Estimated by a model fitted to DFT

We ran surrogate hybrid DFT (HSE06) on K on Zn's site next to Li on Zn's site in InGaZnO4 (P2/m) (an ordered alloy) and found that its binding energy of the complex (> 0 is attractive) for (K_Zn-Li_Zn) (q = +1) formed from K_Zn (q = +1) + Li_Zn (q = 0) is 0.85 eV. When a complex of a Ga-for-Al substitution and a Sn-for-Al substitution in α-aluminium oxide (R-3c) is calculated with surrogate hybrid DFT (HSE06), the binding energy of the complex (> 0 is attractive) for (Ga_Al-Sn_Al) (q = +1) formed from Ga_Al (q = 0) + Sn_Al (q = +1) is 0.03 eV. When Sr on Si's site next to interstitial Cu in diamond cubic Si (Fd-3m) is calculated with surrogate hybrid DFT (HSE06), the binding energy of the complex (> 0 is attractive) for (Sr_Si-Cu_i) (q = +2) formed from Sr_Si (q = +1) + Cu_i (q = +1) is 0.5 eV. When a complex of a Ta-for-Ga substitution and an interstitial Co atom in monoclinic gallia is calculated with estimated hybrid DFT (HSE06), the binding energy of the complex (> 0 is attractive) for Fermi level at the host's own trapped hole's level is -1.54 eV. When a complex of a Ni-for-Si substitution and an interstitial F atom in 4H-carborundum is calculated with ML-hybrid DFT (HSE06) (remark: shallow levels aren't counted), the ε(3-/2-) − Ev is 2.74 eV. When Ti migration by the interstitial mechanism in In2O3 (Ia-3) (bixbyite, charge +3) is calculated with estimated DFT (r2SCAN), the migration barrier is 1.53 eV. We ran estimated hybrid DFT (HSE06) on a complex of an Al-for-Si substitution and a Cd-for-Si substitution in α-quartz silicon(IV) oxide (P3_221) (remark: shallow levels aren't counted) and found that its ε(2-/1-) − Ev is 2.92 eV. We ran ML-predicted hybrid DFT (HSE06) on Co migration by the interstitial mechanism in ZnO (P63mc) (wurtzite, charge 0) and found that its migration barrier is 0.53 eV.